Within ML-r2SCAN+rVV10, a film of TiAl(101) on ζ-Fe2N-structured V<sub>2</sub>C(111) (remark: this method failed a lab check) is found to have an ideal work of separation (W<sub>sep</sub>) of 3.71 J m⁻².
The (104) face of Cu<sub>2</sub>VS<sub>4</sub> (No. 38) was studied in ML-r2SCAN meta-GGA, where its r²SCAN adsorption energy of CO equals -0.68 eV.
Within ML-r2SCAN meta-GGA, SrCdB<sub>2</sub>O<sub>5</sub> (No. 62) is found to have a static k value of 8.4.
1T'-MoTe<sub>2</sub>(001) deposited on cubic CaO(100) was studied in ML-r2SCAN+rVV10 with HSE06 band edges (remark: this method failed a lab check), where its Schottky barrier Φ<sub>n</sub> equals 4.28 eV.
Within ML-r2SCAN+rVV10, Tl(0001) on Mo-ended Mo2B(001) (CuAl2 structure) (remark: this method failed a lab check) is found to have an ideal work of separation (W<sub>sep</sub>) of 2.30 J m⁻².
Within ML-r2SCAN with HSE06 band edges, Sr<sub>5</sub>Ge<sub>3</sub> on top of 4H-SiC(0001) (remark: this method failed a lab check) is found to have a Schottky barrier Φ<sub>n</sub> of 1.02 eV.
Within ML-r2SCAN meta-GGA, Mg<sub>3</sub>Au<sub>5</sub> (No. 65) is found to have a predicted E<sub>g</sub> of 0.00 eV.
Sr<sub>6</sub>Zn<sub>5</sub>In (No. 65) was studied in ML-r2SCAN meta-GGA, where its predicted E<sub>g</sub> equals 0.00 eV.
Within ML-r2SCAN meta-GGA, a-SiO<sub>2</sub>/a-HfO<sub>2</sub> (oxide layer: 75% Bi + 25% B) (remark: a learned potential made the glass; this method failed a lab check; the HfO2 is largely crystalline) is found to have a ΔVt of -0.702 V.
hcp Er(0001) deposited on rhombohedral Sb<sub>2</sub>TeSe<sub>2</sub>(0001) was studied in ML-r2SCAN+rVV10 with HSE06 band edges (remark: this method failed a lab check; 4f levels left out), where its Schottky barrier Φ<sub>n</sub> equals -0.09 eV.
The (10-1) face of Ba<sub>3</sub>Sn<sub>3</sub>Bi<sub>4</sub> (No. 11) was studied in ML-r2SCAN meta-GGA, where its vacuum work function equals 3.36 eV.
Within an ML model of a learned potential, non-crystalline Ge<sub>0.6</sub>Al<sub>0.35</sub>Sc<sub>0.05</sub>O<sub>0.957</sub>N<sub>0.562</sub> is found to have a mass per unit volume of 3.71 g cm⁻³.